ML-r2SCAN+rVV10 with HSE06 band edges gives TiS<sub>3</sub>(001) [P2<sub>1</sub>/m] deposited on AgAlSe<sub>2</sub>(101) [I-42d] a valence band lineup (TiS<sub>3</sub> measured from AgAlSe<sub>2</sub>) of 0.0 eV.

ML-r2SCAN+rVV10 with HSE06 band edges predicts that TlErS<sub>2</sub>(0001) [R-3m] deposited on AlInN<sub>2</sub>(010) [Pmc2<sub>1</sub>] [wurtzite (10-10)], fit 2 (remark: 4f levels left out) has a valence band lineup (TlErS<sub>2</sub> measured from AlInN<sub>2</sub>) of 1.5 eV.

ML-r2SCAN+rVV10 with HSE06 band edges gives MgS(100) [Fm-3m] deposited on MoS<sub>2</sub>(0001) [R3m] a valence band lineup (MgS measured from MoS<sub>2</sub>) of -0.3 eV.

ML-r2SCAN+rVV10 with HSE06 band edges gives SiC(110) [F-43m] deposited on SrSe(100) [Fm-3m] a valence band lineup (SiC measured from SrSe) of 0.1 eV.

ML-r2SCAN+rVV10 with HSE06 band edges gives Si(100) [Fd-3m] deposited on Al<sub>2</sub>O<sub>3</sub>(01-12) [R-3c] a valence band lineup (Si measured from Al<sub>2</sub>O<sub>3</sub>) of 4.7 eV.

ML-r2SCAN+rVV10 with HSE06 band edges gives In<sub>2</sub>O<sub>3</sub>(110) [Ia-3] deposited on SnTe(110) [Fm-3m] a valence band lineup (In<sub>2</sub>O<sub>3</sub> measured from SnTe) of -3.3 eV.

ML-r2SCAN+rVV10 with HSE06 band edges gives MoS<sub>2</sub>(0001) [P6<sub>3</sub>/mmc] deposited on La<sub>3</sub>TaO<sub>7</sub>(110) [Cmcm], fit 2 a valence band lineup (MoS<sub>2</sub> measured from La<sub>3</sub>TaO<sub>7</sub>) of 0.1 eV.

ML-r2SCAN+rVV10 with HSE06 band edges predicts that CaS(100) [Fm-3m] deposited on HfO<sub>2</sub>(110) [Fm-3m], fit 2 has a valence band lineup (CaS measured from HfO<sub>2</sub>) of 1.5 eV.

ML-r2SCAN+rVV10 with HSE06 band edges predicts that BeTe(110) [F-43m] deposited on La<sub>2</sub>Zr<sub>2</sub>O<sub>7</sub>(110) [Fd-3m] has a valence band lineup (BeTe measured from La<sub>2</sub>Zr<sub>2</sub>O<sub>7</sub>) of 3.0 eV.

ML-r2SCAN+rVV10 with HSE06 band edges predicts that PbTi<sub>3</sub>O<sub>7</sub>(001) [P2<sub>1</sub>/m] deposited on ZrO<sub>2</sub>(100) [P4<sub>2</sub>/nmc] has a valence band lineup (PbTi<sub>3</sub>O<sub>7</sub> measured from ZrO<sub>2</sub>) of 1.1 eV.

ML-r2SCAN+rVV10 with HSE06 band edges gives Li<sub>2</sub>Te(111) [Fm-3m] deposited on ZnO(10-10) [P6<sub>3</sub>mc] a valence band lineup (Li<sub>2</sub>Te measured from ZnO) of 1.3 eV.

ML-r2SCAN+rVV10 with HSE06 band edges gives MgAl<sub>2</sub>C<sub>2</sub>(0001) [P-3m1] deposited on CuSbS<sub>2</sub>(001) [Pnma] a valence band lineup (MgAl<sub>2</sub>C<sub>2</sub> measured from CuSbS<sub>2</sub>) of 0.7 eV.

ML-r2SCAN+rVV10 with HSE06 band edges gives SiO<sub>2</sub>(10-10) [P3<sub>2</sub>21] deposited on Ag<sub>3</sub>PSe<sub>4</sub>(010) [Pmn2<sub>1</sub>] a valence band lineup (SiO<sub>2</sub> measured from Ag<sub>3</sub>PSe<sub>4</sub>) of -3.6 eV.

ML-r2SCAN+rVV10 with HSE06 band edges gives Si(100) [Fd-3m] deposited on Si(110) [Fd-3m], fit 2 a valence band lineup (film measured from the substrate) of 0.1 eV.

ML-r2SCAN+rVV10 with HSE06 band edges predicts that Fm-3m NaBr(100) on Cmce KO(111) has a valence band lineup (NaBr measured from KO) of -3.1 eV.

ML-r2SCAN+rVV10 with HSE06 band edges gives La<sub>2</sub>O<sub>3</sub>(110) [Ia-3] deposited on Ga<sub>2</sub>AsP(100) [P-4m2] [zincblende (110)] a valence band lineup (La<sub>2</sub>O<sub>3</sub> measured from Ga<sub>2</sub>AsP) of -2.9 eV.

ML-r2SCAN+rVV10 with HSE06 band edges predicts that KNiF<sub>3</sub>(110) [Pm-3m] deposited on Al<sub>2</sub>O<sub>3</sub>(100) [C2/m] has a valence band lineup (KNiF<sub>3</sub> measured from Al<sub>2</sub>O<sub>3</sub>) of -1.7 eV.

ML-r2SCAN+rVV10 with HSE06 band edges predicts that InGaO<sub>3</sub>(0001) [P6<sub>3</sub>/mmc] deposited on InSe(0001) [P-6m2] has a valence band lineup (InGaO<sub>3</sub> measured from InSe) of -2.4 eV.

ML-r2SCAN+rVV10 with HSE06 band edges predicts that MgWO<sub>4</sub>(010) [P2/c] deposited on Cu<sub>2</sub>CdGeSe<sub>4</sub>(001) [I-42m] has a valence band lineup (MgWO<sub>4</sub> measured from Cu<sub>2</sub>CdGeSe<sub>4</sub>) of -2.9 eV.

ML-r2SCAN+rVV10 with HSE06 band edges predicts that Pm-3m LaAlO3(110) on R-3m Ba3V2O8(0001) has a valence band lineup (LaAlO<sub>3</sub> measured from Ba<sub>3</sub>V<sub>2</sub>O<sub>8</sub>) of -0.1 eV.

ML-r2SCAN+rVV10 with HSE06 band edges gives F-43m LiZnN(110) on F-43m GaAs(111)A a valence band lineup (LiZnN measured from GaAs) of -0.9 eV.

ML-r2SCAN+rVV10 with HSE06 band edges gives FeP<sub>2</sub>(010) [Pnnm] deposited on Bi<sub>2</sub>SiO<sub>5</sub>(100) [Cmc2<sub>1</sub>] a valence band lineup (FeP<sub>2</sub> measured from Bi<sub>2</sub>SiO<sub>5</sub>) of 1.6 eV.

ML-r2SCAN+rVV10 with HSE06 band edges predicts that MoSe<sub>2</sub>(0001) [P6<sub>3</sub>/mmc] deposited on BaTe<sub>3</sub>(001) [P-42<sub>1</sub>m] has a valence band lineup (MoSe<sub>2</sub> measured from BaTe<sub>3</sub>) of 0.9 eV.

ML-r2SCAN+rVV10 with HSE06 band edges predicts that R-3m RbTbS2(10-14) on P63mc ZnO(0001)A (remark: 4f levels left out) has a valence band lineup (RbTbS<sub>2</sub> measured from ZnO) of 0.8 eV.

ML-r2SCAN+rVV10 with HSE06 band edges predicts that Na<sub>2</sub>Te(111) [Fm-3m] deposited on SnSe<sub>2</sub>(0001) [P-3m1] has a valence band lineup (Na<sub>2</sub>Te measured from SnSe<sub>2</sub>) of 0.8 eV.

ML-r2SCAN+rVV10 with HSE06 band edges predicts that AlSb(111)B [F-43m] deposited on CuGaSe<sub>2</sub>(110) [I-42d] has a valence band lineup (AlSb measured from CuGaSe<sub>2</sub>) of 0.4 eV.

ML-r2SCAN+rVV10 with HSE06 band edges predicts that Si(110) [Fd-3m] deposited on ScPdSb(110) [F-43m] has a valence band lineup (Si measured from ScPdSb) of -0.6 eV.

ML-r2SCAN+rVV10 with HSE06 band edges gives Al<sub>4</sub>C<sub>3</sub>(0001) [R-3m] deposited on ZnF<sub>2</sub>(101) [P4<sub>2</sub>/mnm] a valence band lineup (Al<sub>4</sub>C<sub>3</sub> measured from ZnF<sub>2</sub>) of 4.6 eV.

ML-r2SCAN+rVV10 with HSE06 band edges gives MgTe<sub>2</sub>O<sub>5</sub>(010) [Pbcn] deposited on Zn<sub>3</sub>Mo<sub>2</sub>O<sub>9</sub>(001) [P2<sub>1</sub>/m] a valence band lineup (MgTe<sub>2</sub>O<sub>5</sub> measured from Zn<sub>3</sub>Mo<sub>2</sub>O<sub>9</sub>) of 1.2 eV.

ML-r2SCAN+rVV10 with HSE06 band edges predicts that Cs<sub>2</sub>TeBr<sub>6</sub>(100) [Fm-3m] deposited on ZnAs(100) [Pbca] has a valence band lineup (Cs<sub>2</sub>TeBr<sub>6</sub> measured from ZnAs) of -1.5 eV.

ML-r2SCAN+rVV10 with HSE06 band edges predicts that R-3 ZnPdF6(01-12) on Fd-3m Si(110), fit 4 has a valence band lineup (ZnPdF<sub>6</sub> measured from Si) of -2.7 eV.

ML-r2SCAN+rVV10 with HSE06 band edges predicts that GaPO<sub>4</sub>(0001) [P3<sub>1</sub>21] deposited on Si<sub>3</sub>Ge(112) [P-4m2] [diamond structure (110)] has a valence band lineup (GaPO<sub>4</sub> measured from Si<sub>3</sub>Ge) of -4.2 eV.